Surrogate-model predictions

When N_P–Fe_i in zinc blende indium phosphide (F-43m) is calculated with ML-estimated HSE, the binding energy of the complex for N_P[0] + Fe_i[1+] -> (N_P–Fe_i)[1+] (positive = bound) is 0.2 eV.

When C on O's site next to Sc on Al's site in theta-Al2O3 (C2/m) is calculated with ML-predicted HSE, the binding energy of the complex for C_O[2+] + Sc_Al[0] -> (C_O–Sc_Al)[2+] (positive = bound) is 0.26 eV.

We ran estimated HSE on B replacing Zr neighboring vanadium at an interstitial site in baddeleyite (zirconia) (remark: shallow levels aren't counted) and found that its E(1-/2-) - E_VBM is 4.7 eV.

We ran estimated HSE on Ti_i diffusion in polar orthorhombic hafnium oxide (Pca21) (net charge 0) and found that its migration barrier is 2.29 eV.

We ran estimated r²SCAN on P migration by the vacancy mechanism in BeO (P63mc) (wurtzite, on O's site, paired with a vacancy of O, charge +3) and found that its migration barrier is 3.19 eV.

When Cu_Ga–Vac_N in wurtzite gallium nitride (P63mc) is calculated with surrogate HSE (remark: shallow levels aren't counted), the E(2+/1+) - E_VBM is 0.23 eV.

When Cl_O–Na_i in monoclinic gallium oxide is calculated with estimated HSE, the binding energy of the complex for neutral defects (positive = bound) is -0.34 eV.

When Li_Mo–Te_S in 2H-molybdenum disulfide (P63/mmc) is calculated with ML-estimated HSE, the binding energy of the complex for Li_Mo[1-] + Te_S[0] -> (Li_Mo–Te_S)[1-] (positive = bound) is 0.97 eV.

We ran surrogate r²SCAN on Ta migration by the vacancy mechanism in SiC (P63mc) (4H, on C's site, paired with a vacancy of C, charge 0) and found that its migration barrier is 4.91 eV.

When Bi_Si–Cu_i in diamond cubic silicon (Fd-3m) is calculated with ML-estimated HSE, the binding energy of the complex for Bi_Si[1+] + Cu_i[1+] -> (Bi_Si–Cu_i)[2+] (positive = bound) is -0.39 eV.

When vacancy-mediated Hf diffusion on the C sublattice in diamond-cubic carbon (Fd-3m) (net charge 0) is calculated with ML-estimated HSE, the migration barrier is 9.29 eV.

When Mg_Si–Vac_Si in quartz (silica) (P3221) is calculated with estimated HSE (remark: shallow levels aren't counted), the E(2-/4-) - E_VBM is 5.88 eV.

We ran ML-r²SCAN on Br_i diffusion in bixbyite indium oxide (Ia-3) (triply positive) and found that its migration barrier is 1.46 eV.